Task: estimate the ML-r2SCAN with HSE06 band edges result for a TiAl2/silicon(001) Schottky junction (remark: this method failed a lab check).
Answer: barrier height ΦBn 0.26 eV

Task: estimate the ML-r2SCAN meta-GGA result for Ru2OS2 (Cmc21) (remark: without LO-TO splitting).
Answer: maximum zone-center phonon frequency (no LO-TO splitting) 613 cm⁻¹

Q: What does ML-r2SCAN+rVV10 give for the (111) surface of Cr2PbO4 (Pbam)?
A: The IP is 4.15 eV.

Task: estimate the ML-r2SCAN with HSE06 band edges result for S vacancy in CoBi2RhS6 (Pnma) (in the growth that favours it most) (remark: further charges may be stable).
Answer: formation energy with the Fermi level at midgap 1.00 eV